Within ML-r²SCAN+rVV10, Ba3 Pb1 S4 (Pmmm) is found to have a bulk elastic modulus of 49.8 GPa.

Within ML-DFT-r2SCAN, As2 Li42 N18 O9 Sb4 (P-1) is found to have an electronic part of the relative permittivity (ε<sub>el</sub>) of 4.15.

Cu1 Mg1 Ni1 Zn3 (P6<sub>3</sub>mc) was studied in ML-DFT-HSE06, where its predicted band gap E<sub>g</sub> equals 0.00 eV.

Ba2 Mo1 O6 P1 (Fm-3m) was studied in ML-r²SCAN+U, where its modulus of elasticity in shear equals 98 GPa.